Estimated by a model fitted to DFT

Compound; Space group; Case; Theory; Remark; Result
monoclinic HfO2; P21/c; P on Hf's site next to Sn on Hf's site; surrogate HSE06; -; binding energy of the complex (neutral defects, positive means attraction) 0.21 eV
β-Ga2O3; -; C–vacancy defect pair (C_Ga–v_Ga); surrogate HSE06; -; binding energy of the complex ((C_Ga–v_Ga)[−] formed from C_Ga[+] + v_Ga[2−], positive means attraction) 1.77 eV
monoclinic ZrO2; -; vacancy-assisted diffusion of substitutional As on Zr sites, charge state -3; ML-r2SCAN; -; migration barrier 3.17 eV
wurtzite GaN; P6_3mc; Ca–Sc defect pair (Ca_Ga–Sc_Ga); ML-estimated HSE06; shallow levels aren't counted; (0/+) level relative to the valence band maximum 0.07 eV
rutile GeO2; P42/mnm; As on Ge's site next to Zr on Ge's site; estimated HSE06; shallow levels aren't counted; (−/+) level relative to the valence band maximum 3.48 eV
diamond-cubic Ge; -; Ta hopping between interstitial positions, charge state +1; ML-estimated HSE06; -; migration barrier 1.6 eV
hexagonal La2O3; -; vacancy-assisted diffusion of substitutional Ta on La sites, charge state -2; surrogate r2SCAN; -; migration barrier 2.08 eV
cubic Sc2O3; -; vacancy–Li defect pair (v_Sc–Li_i); ML-predicted HSE06; -; binding energy of the complex ((v_Sc–Li_i)[2+] formed from v_Sc[+] + Li_i[+], positive means attraction) 1.19 eV
wurtzite ZnO; P6_3mc; S–Ta defect pair (S_O–Ta_Zn); ML-estimated HSE06; -; binding energy of the complex (Fermi level in the middle of the gap, positive means attraction) -0.15 eV
2H-AlN; -; Re–Sn defect pair (Re_Al–Sn_Al); ML-HSE06; -; binding energy of the complex ((Re_Al–Sn_Al)[+] formed from Re_Al[0] + Sn_Al[+], positive means attraction) 0.14 eV
zinc-blende InP; F-43m; Se on P's site next to interstitial Cr; ML-estimated HSE06; shallow levels aren't counted; (+/2+) level's depth below the conduction band minimum 0.72 eV
beta-Si3N4; -; Fe–vacancy defect pair (Fe_Si–v_Si); ML-HSE06; -; binding energy of the complex ((Fe_Si–v_Si)[0] formed from Fe_Si[0] + v_Si[0], positive means attraction) 0.97 eV
rock salt MgO; -; P–Te defect pair (P_Mg–Te_O); estimated HSE06; shallow levels aren't counted; (−/+) level's depth below the conduction band minimum 1.44 eV
zircon-type ZrSiO4; -; Sb hopping between interstitial positions, charge state +3; estimated r2SCAN; -; migration barrier 1.41 eV
2H-MoS2; P63/mmc; interstitial Be next to interstitial Mn; ML-HSE06; -; binding energy of the complex ((Be_i–Mn_i)[+] formed from Be_i[0] + Mn_i[+], positive means attraction) 0.88 eV
2H-WS2; P6_3/mmc; Ca–Ga defect pair (Ca_W–Ga_W); surrogate HSE06; -; binding energy of the complex ((Ca_W–Ga_W)[2−] formed from Ca_W[−] + Ga_W[−], positive means attraction) 0.48 eV
monoclinic hafnium zirconium oxide HfZrO4; Pc; La–O defect pair (La_Hf–O_i), ordered arrangement of the alloy atoms; surrogate HSE06; shallow levels aren't counted; (−/+) level relative to the valence band maximum 1.19 eV
alpha-Al2O3; R-3c; Cd on Al's site next to Nb on Al's site; ML-HSE06; -; binding energy of the complex ((Cd_Al–Nb_Al)[2−] formed from Cd_Al[−] + Nb_Al[−], positive means attraction) -0.16 eV
LiTaO3; R3c; Bi migration by the interstitial mechanism, rhombohedral, charge +5; ML-estimated r2SCAN; -; migration barrier 3.69 eV
3C-SiC; F-43m; Pt–O defect pair (Pt_Si–O_i); estimated HSE06; -; binding energy of the complex ((Pt_Si–O_i)[2−] formed from Pt_Si[2−] + O_i[0], positive means attraction) 0.67 eV
tetragonal STO; No. 140; Re substituting for Sr adjacent to K substituting for Ti; ML-HSE06; shallow levels aren't counted; (+/2+) level's depth below the conduction band minimum 2.1 eV
rutile (TiO2); -; N–Cu defect pair (N_O–Cu_i); surrogate HSE06; shallow levels aren't counted; (6+/7+) level relative to the valence band maximum 1.19 eV
zircon-type HfSiO4; -; Y–Zr defect pair (Y_Hf–Zr_Si); ML-predicted HSE06; shallow levels aren't counted; acceptor ionization energy (−/0) 0.59 eV
wurtzite BeO; -; Nb hopping between interstitial positions, charge state +1; surrogate r2SCAN; -; migration barrier 1.74 eV
sinoite (Si2N2O); -; Ti–vacancy defect pair (Ti_Si–v_Si); ML-predicted HSE06; shallow levels aren't counted; (3−/2−) level relative to the valence band maximum 3.94 eV
rutile SnO2; P4_2/mnm; Sb–Cr defect pair (Sb_Sn–Cr_i); surrogate HSE06; -; binding energy of the complex ((Sb_Sn–Cr_i)[4+] formed from Sb_Sn[+] + Cr_i[3+], positive means attraction) -1.16 eV
monoclinic indium gallium zinc oxide InGaZnO4; P2/m; Y–Mn defect pair (Y_Ga–Mn_i), ordered arrangement of the alloy atoms; ML-estimated HSE06; shallow levels aren't counted; (3+/4+) level's depth below the conduction band minimum 2.61 eV
cuprite Cu2O; -; K hopping between interstitial positions, charge state +1; surrogate HSE06; -; migration barrier 0.28 eV
SiGe; F-43m; La migration by the interstitial mechanism, ordered zinc-blende, charge +1; surrogate r2SCAN; -; migration barrier 1.61 eV
α-quartz SiO2; -; F–Na defect pair (F_i–Na_i); ML-estimated HSE06; -; binding energy of the complex (Fermi level at the conduction band minimum, positive means attraction) -0.08 eV
cubic zinc telluride ZnTe; F-43m; La–vacancy defect pair (La_Zn–v_Te); ML-HSE06; -; binding energy of the complex ((La_Zn–v_Te)[0] formed from La_Zn[+] + v_Te[0] + e⁻, positive means attraction) 0.78 eV
diamond cubic Si; -; B–N defect pair (B_Si–N_i); estimated HSE06; -; binding energy of the complex ((B_Si–N_i)[0] formed from B_Si[−] + N_i[+], positive means attraction) 1.24 eV